Machine-learning estimates, not calculations

Within ML-r2SCAN+rVV10, the SrWO₄(112) (I4₁/a)/MoO₃(100) (Pnma) interface is found to have a work of separation of 0.4 J/m².